ML-r2SCAN with HSE06's shift predicts that a-Si₀.₉₄Sr₀.₀₆OxNy (N/(N+O) = 0.48) (remark: a learned potential made the glass; this method failed a lab check) has a predicted band gap energy by the Tauc method of 5.1 eV.
ML-r2SCAN with HSE06's shift predicts that amorphous Si95Y5 oxide (remark: a learned potential made the glass; this method failed a lab check) has a predicted band gap energy by the Tauc method of 7.1 eV.
ML-r2SCAN with HSE06's shift gives a-SiO₂-La₂O₃-HfO₂-SrO (19.8 mol% HfO₂, 16.3 mol% La₂O₃ and 16.3 mol% SrO, balance SiO₂) (remark: a learned potential made the glass; this method failed a lab check) a predicted band gap energy by the Tauc method of 6.1 eV.
ML-r2SCAN with HSE06's shift gives a-Ga₂O₃-SrO-GeO₂ (21.9 mol% SrO and 21.9 mol% GeO₂, balance Ga₂O₃) (remark: a learned potential made the glass; this method failed a lab check) a predicted band gap energy by the Tauc method of 3.6 eV.
ML-r2SCAN with HSE06's shift predicts that a-Ge₁₂Sb₉Te₇₉ (remark: a learned potential made the glass; this method failed a lab check) has a predicted band gap energy by the Tauc method of 0.5 eV.
ML-r2SCAN with HSE06's shift gives amorphous Ge16Te12Se72 (remark: a learned potential made the glass; this method failed a lab check) a predicted band gap energy by the Tauc method of 1.4 eV.
ML-r2SCAN with HSE06's shift predicts that amorphous Ge5As42Se53 (remark: a learned potential made the glass; this method failed a lab check) has a predicted band gap energy by the Tauc method of 1.5 eV.
ML-r2SCAN with HSE06's shift predicts that a-Si₀.₆₈Ba₀.₂₈Al₀.₀₄OxNy (N/(N+O) = 0.69) (remark: a learned potential made the glass; this method failed a lab check) has a predicted band gap energy by the Tauc method of 4.0 eV.